ML estimates for known or invented materials

When a Cs2TeBr6(100) [Fm-3m]/CuGaSe2(110) [I-42d] stack is calculated with ML-r2SCAN+rVV10 with HSE06 band edges, the valence offset (film less substrate) is -1.22 eV.